# Approximate values from a learned model for possibly hypothetical materials

crystal & symmetry & system & theory & remark & result \\
\hline
In$_{0.25}$Ga$_{0.75}$As$_{0.3125}$P$_{0.6875}$/In$_{0.4375}$Ga$_{0.5625}$As$_{0.5}$P$_{0.5}$, (001) orientation, at the in-plane lattice constant of In$_{0.125}$Al$_{0.875}$As & - & - & ML-HSE06 + SOC & this method failed a lab check & valence-band edge of In$_{0.25}$Ga$_{0.75}$As$_{0.3125}$P$_{0.6875}$ above that of In$_{0.4375}$Ga$_{0.5625}$As$_{0.5}$P$_{0.5}$ -0.02 eV \\
LiBeSb & R$\bar{3}$m, no. 166 & - & ML-r²SCAN & - & high-frequency relative permittivity 10.5 \\
a-(Ta$_2$O$_5$)$_{0.393}$(TiO$_2$)$_{0.519}$(Bi$_2$O$_3$)$_{0.089}$ & - & - & ML-r²SCAN with HSE06's shift & a learned potential made the glass; this method failed a lab check & predicted optical gap E$_{opt}$ from Tauc extrapolation 4.17 eV \\
Zr$_{16}$Zn$_{15}$GeS$_{16}$O$_{32}$ & R3, no. 146 & - & ML-r²SCAN & - & formation energy from the elements -2.43 eV/atom \\
Ba2YCu5S6 & Cm & - & ML-r²SCAN & - & low-frequency dielectric constant 14.6 \\
SrBeO$_2$ & Cmcm, no. 63 & (131)-oriented surface & ML-r²SCAN & - & E$_{surf}$ 0.90 J/m² \\
K4ThTe4 & P42/nmc & - & ML-r²SCAN+rVV10 & - & bulk modulus B 16.4 GPa \\
Li$_6$VRe$_2$Ir$_3$ & P$\bar{6}$m2, no. 187 & - & ML-revTPSS & - & formation energy from the elements -0.10 eV/atom \\
amorphous S73Zr27 oxide & - & - & ML-r²SCAN with HSE06's shift & a learned potential made the glass; this method failed a lab check & predicted optical gap E$_{opt}$ from Tauc extrapolation 5.38 eV \\
OsC3N4H2 & Pna21 & - & ML-r²SCAN & - & formation energy from the elements 0.18 eV/atom \\
1L-SnO on a TaN (100) electrode & - & - & ML-r²SCAN+rVV10 & - & rigid work of separation 1.64 J/m² \\
amorphous Ti68Bi27Zr5 oxide & - & - & ML-r²SCAN & a learned potential made the glass & static relative permittivity ε$_r$ 31.8 \\
YCo2B2 & I4/mmm & - & ML-r²SCAN, from the Fermi surface & - & mean plasma energy ħω_p 4.45 eV \\
Zn$_3$In$_6$Te$_3$Se$_8$S & P2/c, no. 13 & - & ML-HSE & - & predicted energy band gap 1.49 eV \\
Mg$_3$TeSe$_2$ & Cmc2$_1$, no. 36 & selenium self-interstitial (Se$_{\mathrm{i}}$) & ML-r²SCAN with HSE06 band edges & further charges may be stable & (+/0) charge transition level above the VBM 0.63 eV \\
MgSe$_{0.8125}$S$_{0.1875}$/Ga$_{0.4375}$Al$_{0.5625}$As, (001) orientation, at the in-plane lattice constant of GaAs$_{0.4375}$P$_{0.5625}$ & - & - & ML-HSE06 + SOC & this method failed a lab check & conduction-band edge of Al$_{0.5625}$Ga$_{0.4375}$As above that of MgS$_{0.1875}$Se$_{0.8125}$ 0.08 eV \\